ML estimates for materials that may not exist:

With ML-r2SCAN, we obtain for amorphous SiO2/HfO2 with an oxide layer of 75% La and 25% C (remark: a learned potential made the glass; this method failed a lab check; the HfO2 is largely crystalline) a Vth change of -0.615 V. Calculations on SiO₂/HfO₂ (amorphous, oxide dipole layer with Pa/Ho = 75/25) with ML-r2SCAN (remark: a learned potential made the glass; this method failed a lab check; the HfO2 is largely crystalline) yield a Vth change of -0.149 V. Calculations on SiO₂/HfO₂ (amorphous, oxide dipole layer with Lu/Sm = 50/50) with ML-r2SCAN (remark: a learned potential made the glass; this method failed a lab check; the HfO2 is largely crystalline) yield a Vth change of -0.369 V. Calculations on SiO₂/HfO₂ (amorphous, oxide dipole layer with V/Zr = 50/50) with ML-r2SCAN (remark: a learned potential made the glass; this method failed a lab check; the HfO2 is largely crystalline) yield a Vth change of -0.164 V. With ML-r2SCAN, we obtain for SiO₂/HfO₂ (amorphous, oxide dipole layer with Cs/V = 75/25) (remark: a learned potential made the glass; this method failed a lab check; the HfO2 is largely crystalline) a Vth change of -1.718 V. With ML-r2SCAN, we obtain for SiO₂/HfO₂ (amorphous, oxide dipole layer with B/C = 75/25) (remark: a learned potential made the glass; this method failed a lab check; the HfO2 is largely crystalline) a Vth change of -0.285 V. With ML-r2SCAN, we obtain for SiO₂/HfO₂ (amorphous, oxide dipole layer with Tb/V = 75/25) (remark: a learned potential made the glass; this method failed a lab check; the HfO2 is largely crystalline) a Vth change of -0.314 V. With ML-r2SCAN, we obtain for amorphous SiO₂/HfO₂ with a dipole layer of Gd oxide (3.6×10¹⁴ cations/cm²) (remark: a learned potential made the glass; this method failed a lab check; the HfO2 is largely crystalline) a Vth change of -0.446 V.